Estimates, from a fitted model

# ML-estimated bulk modulus K [gigapascals]; ML-estimated melting point T_m [K]
Y4ZrSi3 | 84 2146
Ge(SbS2)2 | 26.6 831
FeSi5P5 | 107 1442
ScTi | 73 1676
Tm0.9024Sr0.0576Te | 60 1978
Cd3Al2Ge3O12 | 162 1705
AgCr(SiO3)2 [#15] | 138 1641
LaMg2Bi2 [#164] | 40.8 1318